{"compound": "amorphous SiO2/HfO2 with an oxide layer of 50% Al and 50% V", "method": "ML-r2SCAN", "remark": "a learned potential made the glass; this method failed a lab check; the HfO2 is largely crystalline", "ΔV_th [V]": 0.029}
{"compound": "a-SiO2/a-HfO2 heterostructure with a ternary oxide interlayer of 50 cation% Tb and 50 cation% Tm", "method": "ML-r2SCAN", "remark": "a learned potential made the glass; this method failed a lab check; the HfO2 is largely crystalline", "ΔV_th [V]": -0.329}
{"compound": "amorphous SiO2/HfO2 gate stack with 3.6×10¹⁴ cations/cm² in its 50% Ac–50% Zr oxide dipole layer", "method": "ML-r2SCAN", "remark": "a learned potential made the glass; this method failed a lab check; the HfO2 is largely crystalline", "ΔV_th [V]": -0.408}
{"compound": "a-SiO2/a-HfO2 heterostructure with a ternary oxide interlayer of 75 cation% Ca and 25 cation% Dy", "method": "ML-r2SCAN", "remark": "a learned potential made the glass; this method failed a lab check; the HfO2 is largely crystalline", "ΔV_th [V]": -0.770}
{"compound": "a-SiO2/a-HfO2 heterostructure with a ternary oxide interlayer of 50 cation% Al and 50 cation% Ta", "method": "ML-r2SCAN", "remark": "a learned potential made the glass; this method failed a lab check; the HfO2 is largely crystalline", "ΔV_th [V]": 0.065}
{"compound": "a-SiO2/a-HfO2 heterostructure with a ternary oxide interlayer of 50 cation% Al and 50 cation% Ge", "method": "ML-r2SCAN", "remark": "a learned potential made the glass; this method failed a lab check; the HfO2 is largely crystalline", "ΔV_th [V]": 0.121}
{"compound": "amorphous SiO2/HfO2 with an oxide layer of 50% Sm and 50% Sr", "method": "ML-r2SCAN", "remark": "a learned potential made the glass; this method failed a lab check; the HfO2 is largely crystalline", "ΔV_th [V]": -0.892}
{"compound": "amorphous SiO2/HfO2 with an oxide layer of 50% Hf and 50% Ti", "method": "ML-r2SCAN", "remark": "a learned potential made the glass; this method failed a lab check; the HfO2 is largely crystalline", "ΔV_th [V]": -0.091}
{"compound": "amorphous SiO2/HfO2 with an oxide layer of 75% Na and 25% Eu", "method": "ML-r2SCAN", "remark": "a learned potential made the glass; this method failed a lab check; the HfO2 is largely crystalline", "ΔV_th [V]": -1.346}
{"compound": "a-SiO2/a-HfO2 heterostructure with a ternary oxide interlayer of 75 cation% Th and 25 cation% Po", "method": "ML-r2SCAN", "remark": "a learned potential made the glass; this method failed a lab check; the HfO2 is largely crystalline", "ΔV_th [V]": -0.713}
{"compound": "a-SiO2/a-HfO2 heterostructure with a ternary oxide interlayer of 75 cation% Yb and 25 cation% Sc", "method": "ML-r2SCAN", "remark": "a learned potential made the glass; this method failed a lab check; the HfO2 is largely crystalline", "ΔV_th [V]": -0.225}
{"compound": "a-SiO2/a-HfO2 heterostructure with a ternary oxide interlayer of 50 cation% Rb and 50 cation% Y", "method": "ML-r2SCAN", "remark": "a learned potential made the glass; this method failed a lab check; the HfO2 is largely crystalline", "ΔV_th [V]": -1.264}